Neural-network predictions for materials that may not exist (not calculations).

silicon aluminum yttrium oxynitride glass (Si0.48Al0.31Y0.21O0.73N0.674)
functional: ML-r2SCAN with HSE06's shift
remark: a learned potential made the glass; this method failed a lab check
predicted Tauc gap: 4.63 eV

PdPtTeO6 in P-31c
functional: ML-r2SCAN meta-GGA
effective hole mass: 3.8 m_0

InAl3Sb4 in P-43m, Al migration by the vacancy mechanism, charge: 3, path: the easiest
functional: ML-HSE06 on a learned potential's paths
migration energy barrier: 1.77 eV

β-In0.5Al0.5GaO3/β-Ga1.5Al0.5O3 interface on a (001) β-In0.25Ga1.75O3 substrate
functional: an ML model of a dielectric-dependent hybrid + spin-orbit coupling
remark: this method failed a lab check
Ec(β-Al0.5Ga1.5O3) - Ec(β-Al0.5In0.5GaO3): 0.29 eV